Estimates, from a fitted model

# ML-estimated E_g [electronvolts]; ML-estimated thermal conductivity [W/(m K)]; ML-estimated compression modulus [GPa]; ML-estimated enthalpy of formation [eV/atom]
CdMn₂Te₃ is 2.0 1.74 37 -0.51
In₁.₅₆Cu₀.₄₄Se₂.₇ is 1.1 2.26 37 -0.59
Zn3Te2Br2O6 is 3.8 1.33 32 -1.37
CuNiO₂ is 1.7 10.9 150 -1.05
CsSe₂Tl is 1.7 0.482 17 -0.77
Cd₅O₁₀V₂ is 3.0 2.61 110 -1.83
Na0.5Ge0.25Si0.75Pb1.75S4 is 2.2 0.56 33 -0.72
TiCsS2 is 1.4 1.24 34 -1.63